Machine-learning estimates, not calculations

Calculations on PtGeSe (100) (Pca2₁) with a Ti₂C (100) (Fd3̄m) overlayer with estimated r²SCAN+rVV10 (remark: this method failed a lab check: work of separation) yield a W_sep of 2.74 J/m².